{"formula": "GeIrTe", "sg": "Pbca", "xc": "ML-r2SCAN meta-GGA", "electronic contribution to the dielectric constant": 18}
{"formula": "Au3Cr7O12", "sg": "P63/mcm", "xc": "ML-r2SCAN meta-GGA", "electronic contribution to the dielectric constant": 7.2}
{"formula": "Sr3RaSb2O9", "sg": "P-3m1", "xc": "ML-r2SCAN+U and HSE06", "electronic contribution to the dielectric constant": 3.7}
{"formula": "CaI2·2H2O", "sg": "Pbcn", "xc": "ML-HSE06 hybrid DFT", "electronic contribution to the dielectric constant": 2.9}
{"formula": "AgBiTeSe", "sg": "I212121", "xc": "ML-HSE06 hybrid DFT", "electronic contribution to the dielectric constant": 17}
{"formula": "Y2Hf7MnP14O56", "sg": "P-3", "xc": "ML-HSE06 hybrid DFT", "electronic contribution to the dielectric constant": 2.9}
{"formula": "YScSi2O7", "sg": "C2", "xc": "ML-HSE06 hybrid DFT", "electronic contribution to the dielectric constant": 3.0}
{"formula": "Tl(HF)2(AsF6)", "sg": "C2/m", "xc": "ML-r2SCANh", "electronic contribution to the dielectric constant": 2.1}